Machine-learning estimates, not calculations

ML-r2SCAN+rVV10 gives the β-YSF(0001)/trigonal CaZn2As2(0001) interface a work of separation per unit area of 0.78 J m-2.

ML-r2SCAN+rVV10 gives the tetragonal AuI(001)/monoclinic GaTe(20-1) interface a work of separation per unit area of 0.17 J m-2.

ML-r2SCAN+rVV10 gives the orthorhombic Hf3AlN(021)/orthorhombic NiGe(001) interface a work of separation per unit area of 3.77 J m-2.

ML-r2SCAN+rVV10 gives Fm-3m NiSi2(111) on Pm-3m Sc3InN(100) a work of separation per unit area of 2.77 J m-2.

ML-r2SCAN+rVV10 gives niobium monoxide-structured NbO(110) covered by Pb(001) (remark: this method has passed no lab check, and failed one on pairs that react) an interface separation energy of 1.79 J m-2.

ML-r2SCAN+rVV10 gives the hexagonal Ti(10-11)/orthorhombic perovskite NaMgF3(001) interface (remark: this method failed a lab check: work of separation) a work of separation per unit area of 1.14 J m-2.

ML-r2SCAN+rVV10 gives Al-terminated aluminium diboride-structured AlB2(0001) covered by Au(111) (remark: this method has passed no lab check, and failed one on pairs that react) an interface separation energy of 3.05 J m-2.

ML-r2SCAN+rVV10 predicts that orthorhombic perovskite-structured YAlO3(010) covered by Ni(111) (remark: this method failed a lab check: a work of adhesion's change between two substrates) has an interface separation energy of 2.12 J m-2.

ML-r2SCAN+rVV10 predicts that the cubic LaPb3(110)/L12 ScRh3(111) interface has a work of separation per unit area of 2.63 J m-2.

ML-r2SCAN+rVV10 predicts that R-3m RbLaO2(10-14) on Pnma Ca2Sn(001) has a work of separation per unit area of 0.67 J m-2.

ML-r2SCAN+rVV10 gives the hexagonal PtSb(10-10)/tetragonal Cu2ZnGeSe4(101) interface (remark: this method failed a lab check: work of separation) a work of separation per unit area of 0.83 J m-2.

ML-r2SCAN+rVV10 predicts that the tetragonal Ti5Si4(101)/bcc V(100) interface has a work of separation per unit area of 4.71 J m-2.

ML-r2SCAN+rVV10 gives the C15 YPt2(110)/cubic TiC(100) interface a work of separation per unit area of 2.68 J m-2.

ML-r2SCAN+rVV10 gives Pnma PdSi(111) on R-3m Bi(01-12) a work of separation per unit area of 1.31 J m-2.

ML-r2SCAN+rVV10 gives the orthorhombic Mo2C(111)/AuCu3-type TmIn3(110) interface a work of separation per unit area of 3.11 J m-2.

ML-r2SCAN+rVV10 gives the hexagonal Pm(0001)/hexagonal Ti2AlC(0001) interface a work of separation per unit area of 2.85 J m-2.

ML-r2SCAN+rVV10 gives P63/mmc Zr3Al3C5(0001) on Im-3m Na(111) a work of separation per unit area of 1.36 J m-2.

ML-r2SCAN+rVV10 gives C2/m TaAs2(10-1) on P42/mnm TaO2(100) a work of separation per unit area of 0.66 J m-2.

ML-r2SCAN+rVV10 predicts that the cubic BaNbO3(100)/L12 HfIr3(100) interface has a work of separation per unit area of 3.99 J m-2.

ML-r2SCAN+rVV10 gives the hexagonal La(0001)/β-BaO2H2(001) interface (remark: this method failed a lab check: work of separation) a work of separation per unit area of 1.04 J m-2.

ML-r2SCAN+rVV10 gives the hexagonal Ta5N6(0001)/CsCl-type YbIn(111) interface a work of separation per unit area of 2.8 J m-2.

ML-r2SCAN+rVV10 predicts that the TiSi2(010) [Fddd]/cubic GaSb(110) interface (remark: this method failed a lab check: work of separation) has a work of separation per unit area of 1.37 J m-2.

ML-r2SCAN+rVV10 predicts that the cubic CsPbCl3(100)/rhombohedral CuAlO2(01-12) interface has a work of separation per unit area of 0.62 J m-2.

ML-r2SCAN+rVV10 predicts that the fcc Pd(100)/AlB2-type YSi2(10-10) interface has a work of separation per unit area of 5.14 J m-2.